Estimates for ideal, clean interfaces

surrogate r2SCAN+rVV10 predicts that Ia-3 AgSbF6(100) grown on Pm-3m Mg3NF3(100) has a work of interfacial separation of 1.1 J/m2. surrogate r2SCAN+rVV10 gives I-4 BAsO4(100) grown on I4/mmm Na4OI2(001) a work of interfacial separation of 0.3 J/m2. surrogate r2SCAN+rVV10 predicts that I4/mmm Sr2ZnN2(001) grown on Pa-3 FeS2(100) has a work of interfacial separation of 0.8 J/m2. surrogate r2SCAN+rVV10 gives I4/mmm HfH2(101) grown on P63/mmc ScAl3C3(0001) (remark: this method failed a lab check: work of separation) a work of interfacial separation of 1.5 J/m2. surrogate r2SCAN+rVV10 gives P42/mnm IrO2(101) grown on P212121 BeO2H2(011) (remark: this method failed a lab check: work of separation) a work of interfacial separation of 1.4 J/m2. surrogate r2SCAN+rVV10 gives P-421c Pd4S(100) on P31c Si3N4(10-10) (remark: this method failed a lab check: work of separation) a work of interfacial separation of 2.4 J/m2. surrogate r2SCAN+rVV10 gives Fddd TiSi2(010) grown on P63/mmc La(0001) a work of interfacial separation of 2.6 J/m2. surrogate r2SCAN+rVV10 gives F-43m BeTe(111)A grown on P4/mmm K2PdCl4(100) a work of interfacial separation of 0.2 J/m2.